ML-DFT-r2SCAN predicts that Cu2Eu (#227) has an interband ε2 (1.5 eV) of 20.7. ML-DFT-r2SCAN predicts that La2AuSc (P4/mmm) has an interband ε2 (1.5 eV) of 27.3. ML-DFT-r2SCAN predicts that La2RhScCu (P21/m) has an interband ε2 (1.5 eV) of 24.0. ML-r2SCAN+rVV10 predicts that Hf2InGeTe2 (#115) has an interband ε2 (1.5 eV) of 11.1. ML-DFT-r2SCAN gives MoAl3Zn4Sr2 (#115) an interband ε2 (1.5 eV) of 24.1. ML-r2SCAN+rVV10 gives Sr6Sb3O2 (#139) an interband ε2 (1.5 eV) of 0.78. ML-DFT-r2SCAN gives Cu2Zr2Mg (#127) an interband ε2 (1.5 eV) of 26.1. ML-DFT-r2SCAN predicts that Pt4Mg6Y6La9Ca2 (#1) has an interband ε2 (1.5 eV) of 24.7. ML-DFT-r2SCAN gives Nb2VS4 (#71) an interband ε2 (1.5 eV) of 10.1. ML-DFT-r2SCAN gives Sc4Pt3Zn (P4/mmm) an interband ε2 (1.5 eV) of 10.5. ML-DFT-r2SCAN predicts that ordered HfAl0.25Ga0.75S2 (#12) has an interband ε2 (1.5 eV) of 8.4. ML-DFT-r2SCAN gives AlGa2La (#63) an interband ε2 (1.5 eV) of 38.1. ML-DFT-r2SCAN gives Os8Se3S3 (I4/mmm) an interband ε2 (1.5 eV) of 15.5. ML-r2SCAN+rVV10 predicts that Ta2NTe2 (#166) has an interband ε2 (1.5 eV) of 13.0. ML-DFT-r2SCAN gives Rh4BaGe6 (#121) an interband ε2 (1.5 eV) of 15.5. ML-DFT-r2SCAN gives Zn3Sr3Ge (#12) an interband ε2 (1.5 eV) of 16.5. ML-DFT-r2SCAN gives AlTaSc2N (#123) an interband ε2 (1.5 eV) of 19.5. ML-DFT-r2SCAN predicts that Ga4Sc3Y (#51) has an interband ε2 (1.5 eV) of 29.9. ML-DFT-r2SCAN gives Pd6Sn2S (P-62m) an interband ε2 (1.5 eV) of 27.9. ML-DFT-r2SCAN predicts that Pt8Pd6Mo3Ti3Mg4 (#139) has an interband ε2 (1.5 eV) of 34.6. ML-DFT-r2SCAN predicts that CaIr6Ge3Bi (#187) has an interband ε2 (1.5 eV) of 24.8. ML-DFT-r2SCAN gives SnCuIrY (#216) an interband ε2 (1.5 eV) of 19.1. ML-DFT-r2SCAN predicts that Ba2MgGa4Al3 (P4/m) has an interband ε2 (1.5 eV) of 22.2. ML-DFT-r2SCAN gives Pd2Ni6In3Zn5Sr3 (#71) an interband ε2 (1.5 eV) of 21.7.